Machine-learning estimates, not calculations

compound  space group  system  theory  result
ZnO  P63mc  Ru migration by the interstitial mechanism, wurtzite, charge +2  ML-predicted r2SCAN  diffusion barrier 1.6 eV
CaF2  -  interstitial Sn atoms with charge +4, fluorite-type  estimated HSE06  rate-limiting migration barrier 2.57 eV
SiC  F-43m  Zn migration by the vacancy mechanism, 3C, on C's site, paired with a vacancy of C, charge -2  ML-estimated r2SCAN  migration barrier 4.93 eV
TiC  -  vacancy-assisted Pt on C sites (with V_C), rock-salt  estimated r2SCAN  kinetic barrier to long-range diffusion 4.78 eV
CdTe  F-43m  migration of interstitial Si, zinc-blende, charge +2  surrogate r2SCAN  hopping barrier for long-range diffusion 0.7 eV
HfO2  P21/c  migration of the vanadium interstitial, monoclinic, neutral  estimated r2SCAN  migration barrier 2.58 eV
BN  F-43m  diffusing Ru interstitials in the +1 charge state, zinc-blende  estimated r2SCAN  energy barrier for diffusion (excluding formation) 1.73 eV
InGaAs2  P-4m2  Co interstitial in the +3 charge state, ordered zinc-blende  ML-r2SCAN  energy barrier for diffusion (excluding formation) 0.76 eV
β-Ga2O3  -  interstitial vanadium diffusion, q = +1  ML-estimated r²SCAN  migration barrier 0.71 eV
TiO2  P42/mnm  interstitial Fe diffusion, rutile, charge 0  ML-predicted r2SCAN  diffusion barrier 0.74 eV
La2O3  -  Br in interstitial configuration [-1], hexagonal  surrogate r2SCAN  hopping barrier for long-range diffusion 0.87 eV
SrTiO3  I4/mcm  migration of interstitial bismuth, tetragonal, charge +5  ML-predicted HSE06  diffusion barrier 2.68 eV
ZrO2  P42/nmc  interstitially diffusing Mn in the +3 charge state, tetragonal  surrogate r2SCAN  migration barrier 1.93 eV
Ag  Fm-3m  Mg migration by the vacancy mechanism, fcc, on Ag's site, paired with a vacancy of Ag  estimated r2SCAN  activation energy for migration 0.55 eV
YOF  R-3m  mobile interstitial Fe with charge 0, rhombohedral  ML-predicted r2SCAN  migration barrier 1.69 eV
Sc2O3  Ia-3  Mo(i), q = 0, bixbyite  surrogate HSE06  migration enthalpy 1.9 eV
Si3N4  P63/m  migration of interstitial gold, β-phase, charge 0  ML-estimated r2SCAN  migration barrier 0.24 eV
GaAs  F-43m  mobile interstitial Pd in the 0 charge state, zinc-blende  ML-r2SCAN  energy barrier for diffusion (excluding formation) 0.36 eV
BAs  F-43m  diffusing N interstitials carrying total charge -3, zinc-blende  ML-estimated HSE06  hopping barrier for long-range diffusion 1.98 eV
ZrSiO4  I41/amd  interstitial Sc diffusion, zircon-type, charge +3  ML-estimated HSE06  migration barrier 0.61 eV
TaN  P-6m2  Cr_N–V_N complex, WC-type  ML-predicted r2SCAN  migration barrier 4.82 eV
zinc-blende AlAs  -  interstitial Lu carrying total charge +3  ML-estimated HSE06  energy barrier for diffusion (excluding formation) 1.71 eV
Cu2O  -  interstitial Ge, q = +4, cuprite  ML-estimated r2SCAN  hopping barrier for long-range diffusion 0.99 eV
YF3  Pnma  0 state of Se atom at an interstitial site, orthorhombic  ML-estimated HSE06  migration barrier 0.65 eV
InP  F-43m  Nb hopping via vacancies, zinc-blende, on In's site, paired with a vacancy of In, charge -2  estimated HSE06  migration barrier 1.86 eV
GeO2  P42/mnm  In on the Ge site paired with a Ge vacancy, q = -5, rutile  estimated r2SCAN  diffusion barrier 2.53 eV
zinc-blende ZnSe  -  0 state of Ta(Zn) diffusing via V(Zn)  estimated r2SCAN  activation energy for migration 1.65 eV
MgO  Fm-3m  Mg-site Fe with an adjacent Mg vacancy carrying total charge -3, rock-salt  ML-r2SCAN  energy barrier for diffusion (excluding formation) 1.85 eV
ZnTe  F-43m  Sb hopping via vacancies, zinc-blende, on Zn's site, paired with a vacancy of Zn, charge +1  estimated HSE06  migration barrier 1.68 eV
rutile SnO2  -  mobile interstitial Br in the +1 charge state  surrogate r2SCAN  migration barrier 0.48 eV
zinc-blende GaP  -  Pt_i with charge 0  surrogate r2SCAN  migration barrier 0.69 eV
Y3Al5O12  -  interstitial Sn atoms carrying total charge +4, garnet  ML-HSE06  migration enthalpy 1.65 eV